Estimates from a network trained on simulations for known or invented materials (not first-principles results):

When Li on Sc's site in Li12Sc3In9Sb16 in Cm is calculated with ML-DD-RSH-CAM (remark: further charges may be stable), the transition level above valence band (0/-1) is 0.00 eV.

We ran ML-r2SCAN+rVV10 on non-crystalline SiAlON (36.9 at.% Si, 3.7 at.% Al, 19.6 at.% O and 39.8 at.% N) (remark: a learned potential made the glass) and found that its density is 2.90 g/cm³.

We ran ML-DFT (PBEsol) on Co5NiSn8 in P1, No. 1 and found that its phonon-limited resistivity at 300 K is 57 μΩ cm.

When FeInRh2O6 in R3, No. 146 is calculated with ML-r2SCAN+U, the shear modulus is 79 GPa.

We ran ML-r2SCAN meta-GGA on amorphous SiO2/HfO2 with an oxide layer of 75% Ti and 25% Po (remark: a learned potential made the glass; this method failed a lab check; the HfO2 is largely crystalline) and found that its threshold shift is -0.568 V.

We ran ML-DFT (PBEsol) on Cr5N4 in I4/m, No. 87 and found that its phonon-limited resistivity at 300 K is 80 μΩ cm.

When NiRh4In5 in P4/mmm, No. 123 is calculated with ML-r2SCAN meta-GGA, the formation energy is -0.43 eV/atom.

When non-crystalline WON (31.2 at.% W, 19.3 at.% O and 49.5 at.% N) is calculated with ML-r2SCAN+rVV10 (remark: a learned potential made the glass), the Young's modulus is 129 GPa.

We ran ML-r2SCAN+rVV10 with HSE06 band edges on monolayer Bi2Te3 on Ag(100) (remark: this method failed a lab check) and found that its electron barrier is -0.81 eV.

When non-crystalline LaBGaSiON (15.7 at.% La, 11.8 at.% B, 10 at.% Ga, 6.1 at.% Si, 32.8 at.% O and 23.7 at.% N) is calculated with ML-r2SCAN meta-GGA (remark: a learned potential made the glass), the static dielectric constant is 16.1.

We ran ML-r2SCAN+rVV10 on Pm-3m CsCl(110) on F-43m AlAs(110) (remark: this method failed a lab check) and found that its work of separation is 0.38 J/m².

We ran ML-r2SCAN meta-GGA on MgMoWN14 in P-1, No. 2 and found that its bulk modulus is 24.9 GPa.

We ran an ML model of a learned potential on amorphous As16Sb4Se72Te8 and found that its density is 4.45 g/cm³.

When Li4(OH)3I in P21/m, No. 11 (at 300 K) is calculated with ML-r2SCAN meta-GGA, the isotopically pure lattice thermal conductivity is 2.36 W/(m K).

When the cubic YH2(111)/orthorhombic Tl2BeF4(100) interface is calculated with ML-r2SCAN+rVV10 (remark: this method failed a lab check), the work of separation is 0.77 J/m².

We ran ML-r2SCAN meta-GGA on non-crystalline lanthanum boron silicon titanium oxide (La0.34B0.26Si0.25Ti0.15O1.7) (remark: a learned potential made the glass) and found that its static dielectric constant is 13.3.

When KNd2CuSe4 in Cmcm, No. 63 is calculated with ML-r2SCAN+rVV10 and PBEsol, the static dielectric constant is 15.9.

We ran ML-r2SCAN with HSE06 band edges on Ni_{Sr} in strontium yttrate (SrY2O4) in Cmcm, No. 63 (in the growth that favours it most) (remark: further charges may be stable) and found that its formation energy with Fermi level in mid gap is 1.61 eV.

When SrCaLaBiO6 in C2/m, No. 12 is calculated with ML-r2SCAN+U, the estimated band gap is 2.71 eV.

When amorphous Al51Si49 oxynitride with 21% N is calculated with an ML model of a learned potential, the density is 2.72 g/cm³.

We ran ML-r2SCAN+rVV10 on amorphous As63Ge37 oxide (remark: a learned potential made the glass) and found that its formation energy is -1.58 eV/atom.

We ran ML-r2SCAN+rVV10 on Ca2In2Ni6GeN2 in P1, No. 1 and found that its estimated band gap is 0.00 eV.

We ran ML-r2SCAN meta-GGA on cesium hexafluoroniobate(V) (CsNbF6) in R-3, No. 148 and found that its electronic permittivity is 2.14.

We ran ML-r2SCAN meta-GGA on L12 AuNi3 and found that its phonon-limited resistivity at 300 K is 4.48 μΩ cm.

When Dy/c-BN(110) is calculated with ML-r2SCAN with HSE06 band edges (remark: this method failed a lab check; 4f levels left out), the electron barrier is 2.99 eV.

When monolayer MoSe2 on In(001) is calculated with ML-r2SCAN+rVV10 with HSE06 band edges (remark: this method failed a lab check), the electron barrier is 0.53 eV.

We ran ML-r2SCAN+rVV10 on LaCu3P2 in P21/c, No. 14 and found that its formation energy is -0.73 eV/atom.

We ran ML-PBE0 on Cu2TiO5 in C2, No. 5 and found that its static dielectric constant is 21.0.

We ran ML-r2SCAN meta-GGA on pyrochlore neodymium hafnium oxide and found that its mean electron effective mass is 0.84 m_e.

We ran ML-r2SCAN+rVV10 with HSE06 band edges on a fcc Pt(111) contact on cubic Y2O3(110) (remark: this method failed a lab check) and found that its electron barrier is 2.85 eV.

We ran ML-r2SCAN meta-GGA on SrCa8Ag2 in C2/m, No. 12 and found that its bulk modulus is 19.1 GPa.

We ran ML-r2SCAN+rVV10 with HSE06 band edges on monolayer SnS2 contacted by Ru(10-11) (remark: this method failed a lab check) and found that its electron barrier is 0.84 eV.